According to ML-r2SCAN, TiH2 on N-terminated diamond(001) has an energy per unit interface area of 1.51 J m⁻². According to ML-r2SCAN, the GaAs(001)/NbN interface has an energy per unit interface area of 0.59 J m⁻². At the ML-r2SCAN level, the Ga2AsSb(001)/MoIr3 interface shows an energy per unit interface area of 1.08 J m⁻². At the ML-r2SCAN level, the ZnO(0001)/HfGa3 interface shows an energy per unit interface area of -2.27 J m⁻². According to ML-r2SCAN, the InP(001)/NbRh3 interface has an energy per unit interface area of 0.07 J m⁻². According to ML-r2SCAN, AuAl2 on InP(110) has an energy per unit interface area of 0.77 J m⁻². According to ML-r2SCAN, Ta3Sn on Si(110) has an energy per unit interface area of 0.46 J m⁻². According to ML-r2SCAN, NiGe on InP(110) has an energy per unit interface area of 1.01 J m⁻². According to ML-r2SCAN, the N-terminated diamond(110)/ScRh3 interface has an energy per unit interface area of 4.81 J m⁻². According to ML-r2SCAN, the Ge(001)/MoP interface has an energy per unit interface area of 1.41 J m⁻². According to ML-r2SCAN, the ZnO(000-1)/CrSi interface has an energy per unit interface area of -0.16 J m⁻². According to ML-r2SCAN, the GaAs(001)/WB2 interface has an energy per unit interface area of 1.88 J m⁻².